Surrogate-model predictions

| compound | space group | system | method | result |
|---|---|---|---|---|
| ZnTe | F-43m | C on Te's site next to Li on Zn's site | ML-predicted HSE | Eb (positive = bound) for (C_Te–Li_Zn)[1-] from C_Te[0] + Li_Zn[1-] 0.43 eV |
| θ-aluminum(III) oxide | - | complex formed by Ca substituting for Al and P substituting for O | surrogate HSE | Eb (positive = bound) for (Ca_Al–P_O)[4+] from Ca_Al[1+] + P_O[3+] 3.98 eV |
| GaN (gallium mononitride) | - | complex formed by Sn substituting for Ga and a Cr interstitial | ML-HSE | Eb (positive = bound) for neutral pair from neutral constituents 0.16 eV |
| m-hafnium(IV) oxide | - | complex formed by Zr substituting for Hf and a vanadium interstitial | ML-predicted HSE | Eb (positive = bound) for (Zr_Hf–vanadium_i)[0] from Zr_Hf[0] + vanadium_i[0] 0.12 eV |
| cubic BAs | F-43m | W on B's site next to Zn on B's site | ML-estimated HSE | Eb (positive = bound) for (W_B–Zn_B)[1+] from W_B[2+] + Zn_B[1-] 0.91 eV |
| c-boron nitride | - | complex formed by La substituting for B and Si substituting for B | ML-estimated HSE | Eb (positive = bound) for (La_B–Si_B)[1-] from La_B[0] + Si_B[1-] 0.99 eV |
| zinc-blende GaP | F-43m | interstitial H next to interstitial Li | estimated HSE | Eb (positive = bound) for (H_i–Li_i)[2+] from H_i[1+] + Li_i[1+] -0.26 eV |
| tetragonal strontium titanium trioxide | I4/mcm, tetragonal | complex formed by Ga substituting for Ti and Ta substituting for Ti | ML-predicted HSE | Eb (positive = bound) for (Ga_Ti–Ta_Ti)[2+] from Ga_Ti[1+] + Ta_Ti[1+] -0.02 eV |
| ceria (ceric oxide) | - | complex formed by C substituting for O and Cd substituting for Ce | ML-predicted HSE | Eb (positive = bound) for (C_O–Cd_Ce)[2-] from C_O[0] + Cd_Ce[2-] 1 eV |
| 2H-moly disulfide | P6_3/mmc, hexagonal | complex formed by F substituting for S and Mg substituting for Mo | ML-HSE | Eb (positive = bound) for Fermi level in the middle of the gap 1.98 eV |
| sinoite (disilicon dinitride oxide) | - | complex formed by Cl substituting for O and a Cr interstitial | ML-HSE | Eb (positive = bound) for (Cl_O–Cr_i)[1-] from Cl_O[1-] + Cr_i[0] 0.71 eV |
| rutile titanium(IV) oxide | - | complex formed by Sr substituting for Ti and a Cr interstitial | ML-HSE | Eb (positive = bound) for (Sr_Ti–Cr_i)[1+] from Sr_Ti[2-] + Cr_i[3+] 0.52 eV |
| C | Fd-3m | As on C's site next to Ti on C's site | estimated HSE | Eb (positive = bound) for (As_C–Ti_C)[2+] from As_C[1+] + Ti_C[1+] -0.78 eV |
| ZnO (zinc monoxide) | - | complex formed by Mo substituting for Zn and a Mn interstitial | ML-HSE | Eb (positive = bound) for (Mo_Zn–Mn_i)[3+] from Mo_Zn[2+] + Mn_i[1+] -0.65 eV |
| 4H-carborundum | - | complex formed by a Li interstitial and a N interstitial | ML-HSE | Eb (positive = bound) for (Li_i–N_i)[1+] from Li_i[1+] + N_i[0] 0.97 eV |
| monoclinic InGaZnO4 (indium gallium zinc oxide) | P2/m, monoclinic | complex formed by Al substituting for Ga and B substituting for Zn, modeled as an ordered alloy | ML-estimated HSE | Eb (positive = bound) for neutral pair from neutral constituents 0.03 eV |